Surrogate-model predictions

compound, functional, remark, result
Cu(100) (Fm-3m) deposited on Cs2TeBr6(111) (Fm-3m), ML-estimated r2SCAN+rVV10, this method failed a lab check: work of separation, work of separation (WoS) 0.76 J/m^2
Pm-3m TmIn3(111) on P63/mmc Er(10-11), ML-estimated r2SCAN+rVV10, -, work of separation (WoS) 2.33 J/m^2
R-3m Bi2GeTe4(0001) on R-3m Bi2Te2Se(0001), ML-estimated r2SCAN+rVV10, -, work of separation (WoS) 0.3 J/m^2
ZrC(100) (Fm-3m) deposited on Y2C3(110) (I-43d), ML-estimated r2SCAN+rVV10, -, work of separation (WoS) 2.19 J/m^2
MgO(100) (Fm-3m) deposited on InTaO4(110) (P2/c), ML-estimated r2SCAN+rVV10, -, work of separation (WoS) 1.08 J/m^2
R-3m Bi2Te2S(0001) on Pbam Bi2Al4O9(001), ML-estimated r2SCAN+rVV10, -, work of separation (WoS) 0.22 J/m^2
CdS(10-10) (P63mc) deposited on HoN(100) (Fm-3m), ML-estimated r2SCAN+rVV10, -, work of separation (WoS) 0.77 J/m^2
P63/mmc Be(0001) on R-3m PtTe(0001), ML-estimated r2SCAN+rVV10, -, work of separation (WoS) 0.71 J/m^2
Fe3Al(100) (Fm-3m) deposited on SmRh(100) (Pm-3m), ML-estimated r2SCAN+rVV10, -, work of separation (WoS) 4.25 J/m^2
Li(110) on HfGeO4(001), ML-estimated r2SCAN+rVV10, this method failed a lab check: a work of adhesion's change between two substrates, interfacial cleavage energy 2.56 J/m^2
CuBS2(101) (I-42d) deposited on C(100) (Fd-3m), ML-estimated r2SCAN+rVV10, -, work of separation (WoS) 2.17 J/m^2
La(001) on HfN(001), ML-estimated r2SCAN+rVV10, "this method has passed no lab check, and failed one on pairs that react", interfacial cleavage energy 1.99 J/m^2
Ca(001) on TiSi2(001) (C54 structure), ML-estimated r2SCAN+rVV10, "this method has passed no lab check, and failed one on pairs that react", interfacial cleavage energy 1.72 J/m^2
Pna21 LiB3O5(210) on R-3 CaPdF6(01-12), ML-estimated r2SCAN+rVV10, -, work of separation (WoS) 0.6 J/m^2
P6422 TaSi2(10-11) on Im-3m W(110), ML-estimated r2SCAN+rVV10, -, work of separation (WoS) 4.51 J/m^2
Pb(111) (Fm-3m) deposited on ZrPtGe(001) (Pnma), ML-estimated r2SCAN+rVV10, -, work of separation (WoS) 1.89 J/m^2
PtCoO2(0001) (R-3m) deposited on InGaAs2(001) (P-4m2) [zincblende (100)], ML-estimated r2SCAN+rVV10, this method failed a lab check: work of separation, work of separation (WoS) 3.49 J/m^2
ThSe(100) (Fm-3m) deposited on GaSb(110) (F-43m), ML-estimated r2SCAN+rVV10, this method failed a lab check: work of separation, work of separation (WoS) 1.21 J/m^2
Pnma NiSi(001) on Pnma TiSi(210), ML-estimated r2SCAN+rVV10, -, work of separation (WoS) 3.24 J/m^2
Cr3C2(001) (Pnma) deposited on ZnRh2O4(100) (Fd-3m), ML-estimated r2SCAN+rVV10, this method failed a lab check: work of separation, work of separation (WoS) 4.03 J/m^2
LaSb(100) (Fm-3m) deposited on GeTe(110) (Fm-3m), ML-estimated r2SCAN+rVV10, this method failed a lab check: work of separation, work of separation (WoS) 0.65 J/m^2
P-3m1 Mg3Sb2(01-11) on Cmc21 Cs2Se3(110), ML-estimated r2SCAN+rVV10, -, work of separation (WoS) 0.65 J/m^2
W(110) (Im-3m) deposited on LaRhO3(100) (Pnma), ML-estimated r2SCAN+rVV10, this method failed a lab check: work of separation, work of separation (WoS) 4.41 J/m^2
R3m NiS(10-11) on P-6m2 WC(10-11), ML-estimated r2SCAN+rVV10, -, work of separation (WoS) 3.18 J/m^2
Pb(100) (Fm-3m) deposited on Sr3SiO(010) (Pnma), ML-estimated r2SCAN+rVV10, this method failed a lab check: work of separation, work of separation (WoS) 0.96 J/m^2
Al(111) (Fm-3m) deposited on CsPbF3(110) (Pm-3m), ML-estimated r2SCAN+rVV10, this method failed a lab check: work of separation, work of separation (WoS) 0.73 J/m^2
Fd-3m ZrW2(100) on F-43m AlP(110), ML-estimated r2SCAN+rVV10, this method failed a lab check: work of separation, work of separation (WoS) 2.86 J/m^2
In(101) on LiGaO2(010), ML-estimated r2SCAN+rVV10, this method failed a lab check: a work of adhesion's change between two substrates, interfacial cleavage energy 0.92 J/m^2
ScPd3(110) (Pm-3m) deposited on Bi2Te3(0001) (R-3m), ML-estimated r2SCAN+rVV10, this method failed a lab check: work of separation, work of separation (WoS) 1.72 J/m^2
TaRu(101) (P4/mmm) deposited on Tl(10-10) (P63/mmc), ML-estimated r2SCAN+rVV10, -, work of separation (WoS) 2.01 J/m^2
Ga2O3(0001) (R-3c) deposited on BaBr2(001) (Pnma), ML-estimated r2SCAN+rVV10, -, work of separation (WoS) 1.05 J/m^2
ZrN(100) (Fm-3m) deposited on K2HgO2(001) (I4/mmm), ML-estimated r2SCAN+rVV10, this method failed a lab check: work of separation, work of separation (WoS) 1.29 J/m^2